# Machine-learning estimates (not calculations)

We ran ML-r²SCAN on Sc4Mg3Zn2 intermetallic (#10) and found that its K_0 is 57 GPa.